Surrogate-model predictions

tetragonal WSi2(101)/cubic NbN(100) interface by surrogate r2SCAN+rVV10 => interface separation energy 2.46 J m⁻²
cubic HfW2(111)/B2 TbMg(100) interface by surrogate r2SCAN+rVV10 => interface separation energy 3.71 J m⁻²
Pm-3m TlCl(110) on Pnma YScO3(100) by surrogate r2SCAN+rVV10 => interface separation energy 0.93 J m⁻²
cubic La2Hf2O7(110)/rock-salt KF(100) interface by surrogate r2SCAN+rVV10 => interface separation energy 0.65 J m⁻²
Zr(0001)–cuprite-type Cu2O(111) interface by surrogate r2SCAN+rVV10 (remark: this method failed a lab check: a work of adhesion's change between two substrates) => work of interfacial separation per unit area 4.49 J m⁻²
orthorhombic Fe3Al2Si4(001)/hexagonal Ti2InN(10-10) interface by surrogate r2SCAN+rVV10 => interface separation energy 2.12 J m⁻²
bcc Mo(111)/cubic LaMg(110) interface by surrogate r2SCAN+rVV10 => interface separation energy 2.92 J m⁻²
F-43m NiMnSb(111) on Cmcm NiB(010) by surrogate r2SCAN+rVV10 => interface separation energy 3.08 J m⁻²
rock-salt TbAs(100)/orthorhombic KAuO2(010) interface by surrogate r2SCAN+rVV10 (remark: this method failed a lab check: work of separation) => interface separation energy 0.32 J m⁻²
fcc Pt(110)/cubic Fe(110) interface by surrogate r2SCAN+rVV10 => interface separation energy 5.03 J m⁻²
cubic ScPt3(110)/pyrochlore La2Zr2O7(110) interface by surrogate r2SCAN+rVV10 (remark: this method failed a lab check: work of separation) => interface separation energy 1.43 J m⁻²
face-centered cubic Ag(111)/antiperovskite Sr3BiN(110) interface by surrogate r2SCAN+rVV10 (remark: this method failed a lab check: work of separation) => interface separation energy 0.84 J m⁻²